formula, symmetry, case, theory, remark, result
ScZr2Rh, #99, (1 0 2) surface, ML-DFT (r2SCAN), -, adsorption energy E_ads of H at the r2SCAN level -1.19 eV
La3NpO4Br4, #99, -, ML-DFT (r2SCAN), -, mh 21.7 m₀
Hg3Se2Br2, #199, -, ML-r2SCAN and r2SCAN+rVV10, -, electronic dielectric constant 5.86
Rb2ZrI4Cl2, #12, -, ML-r2SCAN+rVV10, -, mh 0.96 m₀
bilayer Ta2O5, -, -, ML-r2SCAN+rVV10, this method failed a lab check, energy per unit area required to separate the layers 0.434 J m⁻²
film of MgCl2(0001) on BiInO3(100), -, -, ML-r2SCAN+rVV10 with HSE06 band edges, -, ΔEv (MgCl2 relative to BiInO3) -2.17 eV
Zn9Be2Ni2As2Te10, #115, -, ML-r2SCAN+rVV10, -, K0 61 GPa
"a-SiO2/(Pb,Ga)Ox/a-HfO2 (Pb:Ga = 50:50 in the interlayer)", -, -, ML-DFT (r2SCAN), a learned potential made the glass; this method failed a lab check; the HfO2 is largely crystalline, ΔVT -0.565 V
MgCWO5, #61, "Mg–W exchange defect, charge: 0", ML-DFT (r2SCAN), -, antisite pair formation energy (nearby sites) 2.95 eV
Lu4TeSe4S, #8, T = 300 K, ML-r2SCAN+rVV10, -, κL (isotopically pure) 3.20 W/mK
Sr4La2Cu3Sn6Pd3, #143, -, ML-r2SCAN+rVV10, -, predicted band gap Eg 0.00 eV
La2Ir4InGa3, #115, (1 1 1) surface, ML-DFT (r2SCAN), -, specific surface energy 1.38 J m⁻²